# ML estimates for materials that may not exist

## SrCu2Sn2 [#139]
ML-r2SCAN meta-GGA results
interband ε2 (0.75 eV): 14.5

## NbNi2Sn [#123]
ML-r2SCAN meta-GGA results
interband ε2 (0.75 eV): 35.4

## Ca3Ge2 [#166]
ML-r2SCAN meta-GGA results
interband ε2 (0.75 eV): 7.1

## Ba8Al6GaAg6 [#12]
ML-r2SCAN meta-GGA results
interband ε2 (0.75 eV): 37.4

## Ba2Hf2Ti10Cu4Sb7Te [P1]
ML-r2SCAN meta-GGA results
interband ε2 (0.75 eV): 28.5

## Sc4PdGa3 [R3m]
ML-r2SCAN meta-GGA results
interband ε2 (0.75 eV): 41.2

## Li13Ag3 [#38]
ML-r2SCAN meta-GGA results
interband ε2 (0.75 eV): 33.9

## V4CAs2 [#55]
ML-r2SCAN meta-GGA results
interband ε2 (0.75 eV): 46.2

## Fe4PdGa5 [#123]
ML-r2SCAN meta-GGA results
interband ε2 (0.75 eV): 41.6

## Mg3Al [#194]
ML-r2SCAN meta-GGA results
interband ε2 (0.75 eV): 79

## CaLa3Pt4 [#189]
ML-r2SCAN meta-GGA results
interband ε2 (0.75 eV): 36.3

## Ti2CrSb4Pd2 [#225]
ML-r2SCAN meta-GGA results
interband ε2 (0.75 eV): 35.0

## MnCuZn2 [P4/mmm]
ML-r2SCAN meta-GGA results
interband ε2 (0.75 eV): 37.1

## LaHfSi2Mo5Au [#12]
ML-r2SCAN meta-GGA results
interband ε2 (0.75 eV): 44.8

## Sr4Si3In [Pmm2]
ML-r2SCAN meta-GGA results
interband ε2 (0.75 eV): 8.3

## Sc2Hf2As3 [#25]
ML-r2SCAN meta-GGA results
interband ε2 (0.75 eV): 31.1

## YbPdAs [F-43m]
ML-r2SCAN meta-GGA results
interband ε2 (0.75 eV): 15.5

## ScZrSnAs [#186]
ML-r2SCAN meta-GGA results
interband ε2 (0.75 eV): 29.5

## ErPtCuGe2 [#119]
ML-r2SCAN meta-GGA results
interband ε2 (0.75 eV): 29.5

## Zr2ZnIr4Pd [#119]
ML-r2SCAN meta-GGA results
interband ε2 (0.75 eV): 46.1

## HfAu4Ca [#65]
ML-r2SCAN meta-GGA results
interband ε2 (0.75 eV): 14.7

## Ca2RhPt3Sb4 [#115]
ML-r2SCAN meta-GGA results
interband ε2 (0.75 eV): 38.7

## Sr2CuZn3Ga4 [#115]
ML-r2SCAN meta-GGA results
interband ε2 (0.75 eV): 31.4

## Y2LaRuAl3Si2 [Amm2]
ML-r2SCAN meta-GGA results
interband ε2 (0.75 eV): 18.4